ML-r2SCAN+rVV10 gives C6H6BIO2 (space group P21/c) a hole mass of 4.2 m₀.
ML-DFT-r2SCAN gives CaAlC2 (space group P-31m) a plasma frequency of 3.32 eV.
ML-r2SCAN+rVV10 predicts that BAlON glass (39.5 at.% B, 7 at.% Al, 21.4 at.% O and 32.1 at.% N) (remark: a learned potential made the glass) has an elastic modulus of 114 GPa.
ML-r2SCAN+rVV10 predicts that Zn2CaB4S6O3 (space group P-1) has a conduction-band effective mass of 0.79 m₀.